Estimates, from a fitted model

# ML-estimated bulk modulus [GPa]; ML-estimated enthalpy of formation [eV/atom]; ML-estimated thermal conductivity [W/(m K)]; ML-estimated volume per atom [Å³ per atom]
Fe<sub>1.05</sub>S<sub>0.5</sub>Te<sub>0.5</sub> | 45.6 -0.34 3.31 18.55
LuHf<sub>3</sub>B | 109 -0.36 16.3 19.90
Gd2Mn2O7 | 203 -2.88 4.23 11.33
Na<sub>0.1</sub>K<sub>0.9</sub> | 3.67 -0.02 57 70.2
MnSn<sub>4</sub>Se<sub>8</sub> | 40.8 -0.49 1.19 25.6
TiBr | 34.3 -1.08 3.35 22.2
Ba<sub>0.33</sub>La<sub>0.67</sub>FeO<sub>2.833</sub> | 146 -2.74 3.49 12.87
Fe<sub>3</sub>As<sub>0.6</sub>S<sub>0.4</sub> | 128 -0.16 3.83 12.64